Surrogate-model predictions

ZrO2 in P42/nmc, Si atom at an interstitial site in charge state -2, tetragonal by ML-estimated HSE06 => activation energy for migration 1.26 eV
hexagonal La2O3 in P-3m1, Ag substituting for La paired with a Mn atom at an interstitial site by ML-HSE06 => complex binding energy for total charge +1 1.95 eV
α-GaN, H atom at an interstitial site beside an extra, interstitial Ga atom by estimated HSE06 (remark: shallow levels aren't counted) => thermodynamic +4/+2 level above the valence band 0.91 eV
orthorhombic Si2N2O, P-on-Si substitution as a nearest neighbour of substitutional C on the O site by ML-HSE06 (remark: shallow levels aren't counted) => transition level for +1/0 relative to the VBM 1.71 eV
monoclinic HfO2, Fe_i-Mn_i complex by ML-HSE06 (remark: shallow levels aren't counted) => thermodynamic charge transition level (+5/+4) from the valence band 1.63 eV
rhombohedral LaAlO3, vacancy left by a missing Al atom as a nearest neighbour of substitutional Ti on the Al site by ML-estimated HSE06 => reaction energy gain for Ti_Al(+1) + v_Al(+1) → Ti_Al–v_Al(+2) 0.18 eV
4H-SiC, single O interstitial paired with Cl at an interstitial site at nearest-neighbour distance by ML-estimated HSE06 => binding energy of the complex formed via Cl_i(-1) + O_i(0) → Cl_i–O_i(-1) 1.75 eV
alpha-Al2O3, Na on the Al sublattice with Be occupying one Al site as its nearest neighbour by surrogate HSE06 => complex binding energy, Be_Al(+1) + Na_Al(0) → Be_Al–Na_Al(+1) 1.38 eV
2H-MoS2 in P63/mmc, single La atom replacing Mo paired with substitutional Re on the Mo site at nearest-neighbour distance by ML-estimated HSE06 => charge-neutral pair binding energy 1.35 eV
α-quartz SiO2 in P3221, Nb substituting for Si in the first coordination shell of a single Li interstitial by ML-estimated HSE06 (remark: shallow levels aren't counted) => +2/+1 level relative to the VBM 3.38 eV
bulk 2H-WS2, Nb on W's site next to S on W's site by ML-predicted HSE06 (remark: shallow levels aren't counted) => position of the -1/-2 level above the VBM 1.46 eV
bixbyite Y2O3, first-neighbour pair formed by the C_O substitutional defect and a single P atom replacing Y by ML-predicted HSE06 => binding energy for E_F pinned at mid-gap 2.23 eV
AlN in P63mc, Mo atom at an interstitial site, q = +1, wurtzite by ML-predicted r2SCAN => activation energy for migration 1.96 eV
wurtzite ZnO, Cu atom occupying a Zn site next to a Ti atom occupying a Zn site by surrogate HSE06 => binding energy of the +1 complex 0.6 eV
c-Si, palladium in place of one silicon atom next to tellurium replacing a silicon atom by ML-predicted HSE06 (remark: shallow levels aren't counted) => transition level above valence band (+1/0) 0.69 eV
periclase (MgO), extra Li atom between lattice sites and Re on the Mg sublattice side by side by estimated HSE06 (remark: shallow levels aren't counted) => ε(+3/+2) − E_V 3.02 eV
zinc-blende ZnSe, complex of an Al atom occupying a Zn site and Cd on the Zn site by estimated HSE06 => neutral binding energy 0.1 eV
InGaZnO4 in P2/m, Mn migration by the interstitial mechanism, ordered crystalline, charge +1 by surrogate HSE06 => migration enthalpy 0.58 eV
diamond-cubic Ge in Fd-3m, O atom at an interstitial site beside a Cr atom at an interstitial site by ML-HSE06 (remark: shallow levels aren't counted) => transition level for +2/+1 relative to the VBM 0.15 eV
bulk hexagonal BN, O-on-N substitution immediately neighbouring Ti substituting for B by surrogate HSE06 => defect-pair binding energy for O_N(-1) + Ti_B(-1) → O_N–Ti_B(-2) 2.35 eV
cubic GaAs, substitutional Al on the Ga sublattice next to Ca in place of one Ga atom by estimated HSE06 => defect-pair binding energy for Al_Ga(0) + Ca_Ga(-1) → Al_Ga–Ca_Ga(-1) 0.01 eV
C in Fd-3m, Si occupying one C site paired with Sn at a site normally held by C at nearest-neighbour distance by ML-estimated HSE06 => complex binding energy with E_F at mid-gap -3.18 eV
β-Ga2O3, nearest-neighbor pair of interstitial O and Se substituting for O by estimated HSE06 => binding energy for E_F pinned at mid-gap 0.38 eV
InP in F-43m, diffusing Au interstitials in the +1 charge state, zinc-blende by ML-r2SCAN => migration barrier 0.65 eV